AgZn<sub>2</sub>Al<sub>3</sub>Te<sub>7</sub> [C2]
functional: ML-DFT-r2SCAN
estimated band gap: 1.79 eV

YRh/cadmium telluride (001)
functional: ML-r2SCAN with HSE06 band edges
remark: this method failed a lab check
electron barrier: 0.09 eV